Estimated by a model fitted to DFT

At the surrogate r2SCAN+rVV10 level, TiN(100) [Fm-3m] on top of Cu(110) [Fm-3m] shows an ideal work of separation of 1.77 J/m^2.
At the surrogate r2SCAN+rVV10 level, a Mo(110) coating on RuO2(110) (remark: this method has passed no lab check, and failed one on pairs that react) shows an ideal work of separation of 4 J/m^2.
According to surrogate r2SCAN+rVV10, SrMg(100) [Pm-3m] on top of LaOS(201) [Cmce] (remark: this method failed a lab check: work of separation) has an ideal work of separation of 2.23 J/m^2.
According to surrogate r2SCAN+rVV10, SrHg(110) [Pm-3m] on top of IrO2(100) [P42/mnm] has an ideal work of separation of 2.87 J/m^2.